Estimates, from a fitted model

# ML-estimated linear thermal expansion coefficient [10⁻⁶ K⁻¹]; ML-estimated Debye temperature θ_D [K]
Ni0.12Co0.88Cr2O4: 7.6 562
NdW₂Sb₂C: 8.4 287
SrAgSn: 18.7 217
Al₃CrH₄O₈: 10.1 805
Na6Te2O7: 26.9 327
RbDySn2O6: 7.9 483
Pb₀.₉Cd₀.₁Te: 20.6 167
Ti6AlSiN4: 9.6 721
Ba₉Au₂S₁₂: 14.8 210
NaH0.91F0.09: 48.5 497
Ce₆Ba₅O (#12): 17.9 122
As₃SI₅F₃₀: 29.4 159
Co4SiC4: 9.0 589
Fe₄Co₅: 8.9 471
Bi₅Ir₃ (#14): 10.2 193
BaRe6B6O31: 18.2 293
LaV0.98P0.02O4: 6.0 384
Mg₂SbN₃: 5.6 535
GeP₁₅: 11.4 336
CsTl3I3Br: 36.0 96.8
BaCo(CO3)2: 16.0 377
Re₃C: 6.0 439
KLuF4: 18.7 299
YVH₇NO₁₀: 20.3 362